Estimates for ideal, clean interfaces

Crystal, Theory, Remark, Work of separation [J/m²]
ScSe(100) on a cubic CuI(110) substrate, ML-r2SCAN+rVV10, this method failed a lab check: work of separation, 0.3